Estimated by a model fitted to DFT

crystal  symmetry  system  method  remark  result
orthorhombic Si2N2O  Cmc21, orthorhombic  complex formed by a Cl-for-O substitution and a Na-for-Si substitution  estimated HSE06  shallow levels aren't counted  (-1/0) acceptor level above the valence band 2.13 eV
rhombohedral perovskite LaAlO3  -  complex formed by an interstitial Cl atom and an interstitial Cr atom  ML-HSE06  shallow levels aren't counted  (-1/0) acceptor level above the valence band 4.24 eV
2H-WS2  -  complex formed by a C-for-S substitution and a Ti-for-W substitution  estimated HSE06  -  association energy (energy released on pairing) for C(S) (q = 0) + Ti(W) (q = -1) → (C(S)–Ti(W)) (q = -1) 0.2 eV
tetragonal rutile SnO2  -  complex formed by a Ca-for-Sn substitution and an interstitial Co atom  ML-HSE06  -  association energy (energy released on pairing) for E_F at midgap 2.43 eV
Ge  -  complex formed by substitutional B and substitutional Zn  ML-HSE06  -  association energy (energy released on pairing) for E_F at the VBM -0.6 eV
AlN  -  complex formed by an Ag-for-Al substitution and a Si-for-Al substitution  ML-estimated HSE06  -  association energy (energy released on pairing) for E_F at the VBM -0.1 eV
ZnO  -  interstitial Ru (Ru(i)) diffusion, q = +2  ML-predicted r²SCAN  -  migration barrier 1.56 eV
Si  Fd-3m  Sr migration by the vacancy mechanism, diamond-cubic, on Si's site, paired with a vacancy of Si, charge -4  ML-estimated r²SCAN  -  migration barrier 2.62 eV
C  Fd-3m  Pd on C's site next to Sb on C's site  estimated HSE06  shallow levels aren't counted  (0/+1) donor level above the valence band 1.56 eV
AlAs  -  complex formed by a Li-for-Al substitution and an interstitial F atom  ML-estimated HSE06  -  association energy (energy released on pairing) for Li(Al) (q = -2) + F(i) (q = -1) → (Li(Al)–F(i)) (q = -3) -0.54 eV
β-Ga2O3  C2/m, monoclinic  interstitial Cd (Cd(i)) diffusion, q = +2  ML-estimated r²SCAN  -  migration barrier 0.6 eV
alpha-Al2O3  R-3c  interstitial K next to interstitial vanadium (V, which isn't a vacancy)  ML-predicted HSE06  shallow levels aren't counted  (+1/+2) double donor level above the valence band 5.76 eV
4H-SiC  P63mc  F on C's site next to In on C's site  ML-HSE06  -  association energy (energy released on pairing) for F(C) (q = +1) + In(C) (q = -1) → (F(C)–In(C)) (q = 0) 1.98 eV
garnet Y3Al5O12  Ia-3d, cubic  interstitial Mo (Mo(i)) diffusion, q = +3  ML-r²SCAN  -  migration barrier 1.42 eV
molybdenite (MoS2)  P63/mmc, hexagonal  complex formed by a Lu-for-Mo substitution and a Sc-for-Mo substitution  ML-predicted HSE06  shallow levels aren't counted  (-2/-1) double acceptor level above the valence band 0.43 eV
beta-Si3N4  P63/m  Al on Si's site next to interstitial Na  estimated HSE06  -  association energy (energy released on pairing) for Al(Si) (q = -1) + Na(i) (q = -1) → (Al(Si)–Na(i)) (q = -2) -0.21 eV
ordered crystalline InGaZnO4  P2/m, monoclinic  interstitial Si (Si(i)) diffusion, q = +2  estimated r²SCAN  -  migration barrier 1.28 eV
bixbyite Sc2O3  Ia-3, cubic  interstitial Co (Co(i)) diffusion, q = +3  ML-r²SCAN  -  migration barrier 2.06 eV
monoclinic ordered Hf0.5Zr0.5O2  Pc, monoclinic  complex formed by a Hf-on-O antisite and a Zn-for-Zr substitution, ordered arrangement of the alloy atoms  ML-HSE06  -  association energy (energy released on pairing) for Hf(O) (q = +6) + Zn(Zr) (q = -2) → (Hf(O)–Zn(Zr)) (q = +4) 4.16 eV
rutile TiO2  P42/mnm  F on O's site next to Na on Ti's site  ML-HSE06  -  association energy (energy released on pairing) for neutral defects 3.34 eV
ZnTe  F-43m  Ga on Zn's site next to Nb on Zn's site  ML-predicted HSE06  shallow levels aren't counted  (0/+1) donor level below the conduction band 0.73 eV
rock-salt ZrN  Fm-3m, cubic  V(Zr)-mediated P(Zr) diffusion  ML-r²SCAN  -  migration barrier 3 eV
ZnSe  -  V(Zn)-mediated Sn(Zn) diffusion, q = 0  surrogate HSE06  -  migration barrier 1.68 eV
cubic In2O3  -  complex formed by a Fe-for-In substitution and an interstitial Cu atom  surrogate HSE06  shallow levels aren't counted  (+2/+3) triple donor level above the valence band 0.1 eV